Estimated by a model fitted to DFT

wurtzite AlN (No. 186), pair made of a K interstitial and I at the N position / surrogate HSE06 / pairing energy (positive if bound) for (I_N-K_i) (q = +1) from I_N (q = 0) + K_i (q = +1): 0.53 eV
anatase TiO2, pair made of a vanadium interstitial and Te at the O position / ML-HSE06 / pairing energy (positive if bound) for Fermi level in the middle of the gap: -0.12 eV
Cu2O (Pn-3m), Li on Cu's site next to interstitial K / ML-predicted HSE06 / pairing energy (positive if bound) for (Li_Cu-K_i) (q = +1) from Li_Cu (q = 0) + K_i (q = +1): 0.21 eV
rhombohedral LaAlO3 (R-3c), F on O's site next to Zn on La's site / surrogate HSE06 / pairing energy (positive if bound) for neutral defects: 5.2 eV
wurtzite GaN, pair made of interstitial Ga and Hf at the Ga position / surrogate HSE06 / pairing energy (positive if bound) for (Hf_Ga-Ga_i) (q = +2) from Hf_Ga (q = +1) + Ga_i (q = +1): -0.09 eV
alpha-quartz SiO2 (P3221), Y on Si's site next to interstitial K / ML-HSE06 / pairing energy (positive if bound) for neutral defects: 6.97 eV
β-Ga2O3 (C2/m), C on Ga's site next to Cl on O's site / ML-predicted HSE06 / pairing energy (positive if bound) for Fermi level in the middle of the gap: 0.4 eV
wurtzite ZnO, pair made of a N interstitial and a Li interstitial / ML-estimated HSE06 / pairing energy (positive if bound) for (Li_i-N_i) (q = 0) from Li_i (q = +1) + N_i (q = -1): 1.15 eV
monoclinic HfO2 (P21/c), Ca on Hf's site next to P on Hf's site / estimated HSE06 / pairing energy (positive if bound) for Fermi level in the middle of the gap: 1.05 eV
alpha-Al2O3, pair made of a Cl interstitial and N at the O position / ML-predicted HSE06 / pairing energy (positive if bound) for (N_O-Cl_i) (q = 0) from N_O (q = -1) + Cl_i (q = +1): 1.92 eV
rock salt MgO, pair made of Nb at the Mg position and Ge at the Mg position / ML-HSE06 / pairing energy (positive if bound) for Fermi level at the valence band maximum: -2.16 eV
ordered Hf0.5Zr0.5O2 (No. 7), pair made of Zn at the Zr position and Fe at the Zr position, ordered alloy structure / surrogate HSE06 / pairing energy (positive if bound) for (Fe_Zr-Zn_Zr) (q = -1) from Fe_Zr (q = 0) + Zn_Zr (q = -1): 0.5 eV
4H-SiC (No. 186), pair made of a Li interstitial and Bi at the Si position / estimated HSE06 / pairing energy (positive if bound) for Fermi level at the conduction band minimum: 0.89 eV
diamond cubic Si (Fd-3m), Ag on Si's site next to F on Si's site / estimated HSE06 / pairing energy (positive if bound) for (Ag_Si-F_Si) (q = 0) from Ag_Si (q = 0) + F_Si (q = 0): 2.83 eV
bixbyite In2O3 (Ia-3), I on O's site next to Mo on In's site / surrogate HSE06 / pairing energy (positive if bound) for (I_O-Mo_In) (q = +2) from I_O (q = +1) + Mo_In (q = +1): -0.23 eV
diamond (C), pair made of a monovacancy and a substitutional Ge impurity / ML-predicted HSE06 / pairing energy (positive if bound) for neutral defects: 6.32 eV
β-Si3N4, pair made of O at the N position and Fe at the Si position / surrogate HSE06 / pairing energy (positive if bound) for (Fe_Si-O_N) (q = -3) from Fe_Si (q = -2) + O_N (q = -1): 0.07 eV
zinc blende GaSb, pair made of a Co interstitial and a vacancy on the Ga sublattice / ML-HSE06 / pairing energy (positive if bound) for Fermi level at the valence band maximum: 0.73 eV
rutile SnO2 (P42/mnm), Ca on Sn's site next to In on Sn's site / ML-predicted HSE06 / pairing energy (positive if bound) for neutral defects: 0.95 eV
zinc blende CdTe, pair made of a Cr interstitial and As at the Te position / surrogate HSE06 / pairing energy (positive if bound) for (As_Te-Cr_i) (q = +1) from As_Te (q = -1) + Cr_i (q = +2): 0.98 eV
CuAu-I ordered In0.5Ga0.5As (No. 115), pair made of a Na interstitial and Zr at the Ga position, ordered alloy structure / ML-HSE06 / pairing energy (positive if bound) for (Zr_Ga-Na_i) (q = +2) from Zr_Ga (q = +1) + Na_i (q = +1): -0.23 eV
ZnTe (No. 216), pair made of a Co interstitial and Al at the Zn position / estimated HSE06 / pairing energy (positive if bound) for (Al_Zn-Co_i) (q = +2) from Al_Zn (q = +1) + Co_i (q = +1): -0.3 eV
monoclinic ZrO2 (No. 14), pair made of W at the Zr position and Ba at the Zr position / ML-predicted HSE06 / pairing energy (positive if bound) for neutral defects: 4.46 eV
zircon (ZrSiO4), pair made of Mg at the Zr position and La at the Si position / ML-estimated HSE06 / pairing energy (positive if bound) for (La_Si-Mg_Zr) (q = 0) from La_Si (q = 0) + Mg_Zr (q = 0): 1.95 eV
wurtzite BeO (No. 186), pair made of C at the O position and B at the Be position / ML-estimated HSE06 / pairing energy (positive if bound) for (B_Be-C_O) (q = +5) from B_Be (q = +1) + C_O (q = +4): -1.31 eV
h-BN, pair made of a vacancy on the B sublattice and F at the N position / surrogate HSE06 / pairing energy (positive if bound) for (F_N-V_B) (q = -1) from F_N (q = 0) + V_B (q = -1): 5.66 eV
diamond-cubic Ge (No. 227), pair made of a substitutional vanadium impurity and a substitutional B impurity / ML-predicted HSE06 / pairing energy (positive if bound) for (B_Ge-vanadium_Ge) (q = 0) from B_Ge (q = -1) + vanadium_Ge (q = +1): 0.3 eV
alpha-SnO (P4/nmm), Re on Sn's site next to interstitial Fe / ML-estimated HSE06 / pairing energy (positive if bound) for (Re_Sn-Fe_i) (q = +2) from Re_Sn (q = +1) + Fe_i (q = +1): 0.18 eV
2H-MoS2 (No. 194), pair made of Sc at the Mo position and F at the S position / ML-HSE06 / pairing energy (positive if bound) for (F_S-Sc_Mo) (q = -2) from F_S (q = 0) + Sc_Mo (q = -2): 1.07 eV
zinc-blende GaAs (F-43m), La on Ga's site next to S on As's site / ML-HSE06 / pairing energy (positive if bound) for neutral defects: 0.37 eV
C-type Y2O3, pair made of F at the O position and C at the Y position / ML-HSE06 / pairing energy (positive if bound) for neutral defects: 2.63 eV
2H-WS2 (P63/mmc), C on W's site next to interstitial Co / surrogate HSE06 / pairing energy (positive if bound) for Fermi level at the conduction band minimum: 1.45 eV